A machine-learned model estimated all of the following values to approximate the stated functional; they are not calculations or measurements. Some random noise has been added.

With exchange and correlation described by ML-estimated r²SCAN+rVV10, the work of separation (relaxed separated slabs minus the joined interface, per unit area, with the impurity on its preferred side) for the Y(0001)/MoN(10-10) (δ-MoN structure) junction incorporating N impurities at 6.2e14 cm⁻² (remark: this method has passed no lab check, and failed one on pairs that react) is 2.96 J/m2.
With ML-estimated DFT-HSE06, the binding energy (cost of moving the two defects far apart, all species neutral) for a pair of adjacent defects in monolayer MoTe2 comprising Pt substituting for Te and F at a site normally held by Mo is about 3.20 eV.
For the binding energy Eb (neutral pair from neutral constituents, positive means attraction) for a pair made of substitutional H and substitutional Li in diamond cubic silicon, the ML-estimated DFT-HSE06 value is about 2.2 eV.
System: a single F interstitial where Mo2C (ζ-Fe2N type) meets SiGe(001) (remark: an idealized interface); functional: ML-estimated DFT-r2SCAN; segregation energy (energy change on moving the dopant from inside the semiconductor to its most stable interface site): -1.6 eV.
The ML-estimated DFT-HSE06 binding energy (positive if they attract) (between neutral defects) for Ge_Si-Mo_i in Si-I is -0.10 eV.
In ML-estimated DFT-HSE06, the E_bind for neutral pair from neutral constituents (positive = bound) associated with Co on Ge's site next to interstitial Zr in zinc-blende SiGe (F-43m, an ordered alloy) is 2.30 eV.
The binding energy for neutral defects (positive if bound) for the (Co(Ge)–Zr(Si)) defect complex in zinc blende GeSi (No. 216, an ordered alloy), according to ML-estimated DFT-HSE06, is 1.5 eV.
ML-estimated DFT-HSE06 pairing energy (positive if bound) for neutral pair from neutral constituents for a vacancy of O next to Bi on O's site in tetragonal SrTiO3 (I4/mcm): about 2.6 eV.
Going by ML-estimated r²SCAN+rVV10, the work of adhesion (energy per area to part the interface into relaxed surfaces, leaving the impurity where the energy is lower) for the Al(001)/HfSi2(111) (C49 structure) junction incorporating Cl at an areal density of 3.9 nm^-2 (remark: this method has passed no lab check, and failed one on pairs that react) should be 0.91 J/m2.
The ML-estimated DFT-r2SCAN prediction for the work of separation of Bi(0001) on YVO4(100) (zircon structure) with 4.5 atoms of Cr per square nanometre where the two meet (remark: not checked against measurements) is 0.4 J/m2.
According to ML-estimated DFT-HSE06, the association energy (neutral pair from neutral constituents, energy cost of separating the pair) for Ag on Ga's site next to interstitial Co in zinc-blende GaP (F-43m) equals 2.2 eV.
Method: ML-estimated DFT-r2SCAN; property: segregation energy (best interface site versus semiconductor bulk, negative values favour pile-up); structure: Zn on the Si sublattice at the interface between TiPt3 and Si(001) (remark: an idealized interface); value: -1.05 eV.
Question: For CoAl(110) deposited over 10.2 atoms of S per square nanometre on TaN(11-20) (ε-TaN structure) (remark: not checked against measurements), what is the interfacial work of separation in ML-estimated DFT-r2SCAN? Answer: 0.1 J/m2.
ML-estimated DFT-r2SCAN relaxed work of separation for the interface between Ru(0001) and Zr-terminated CaZrO3(010) (orthorhombic perovskite structure) containing 7.3 H atoms per square nanometre (remark: not checked against measurements): 0.76 J/m2.
For the segregation energy (best interface site versus semiconductor bulk, negative values favour pile-up) of interstitial Cu located at the Si(111)/Ti3Rh5 boundary (remark: an idealized interface), ML-estimated DFT-r2SCAN yields -1.29 eV.
For Au on Si's site next to Na on Si's site in diamond cubic Si (Fd-3m), the binding energy (positive if they attract) (between neutral defects) at the ML-estimated DFT-HSE06 level of theory is 1.8 eV.
